Calculated results with some random noise added

Crystal  Symmetry  Case  Functional  Remark  Result
ordered zinc-blende Si₀.₅Ge₀.₅  -  interstitial vanadium diffusion, net charge 0, unpaired electrons: 1  approximate DFT (r2SCAN)  If the spin changes on the way, to 5 unpaired electrons, the barrier in r2SCAN could be as low as 0.89 eV; If the spin changes on the way, to 5 unpaired electrons, the barrier in HSE06 could be as low as 0.68 eV; If the spin changes on the way, to 3 unpaired electrons, the barrier in r2SCAN could be as low as 1.07 eV; If the spin changes on the way, to 3 unpaired electrons, the barrier in HSE06 could be as low as 0.86 eV  migration barrier (in all three dimensions) 1.23 eV
ZrO2  P21/c  Sb migration by the interstitial mechanism, monoclinic, charge -1  approximate DFT (r2SCAN)  -  migration barrier (within the (1 0 0) plane) 2.06 eV
C54 TiSi₂  -  Hᵢ migration  approximate DFT (r2SCAN)  -  migration barrier (along [1 1 0]) 0.15 eV
α-quartz SiO₂  -  Alᵢ migration, triply positive  approximate DFT (r2SCAN)  -  migration barrier (along [0 0 1]) 0.02 eV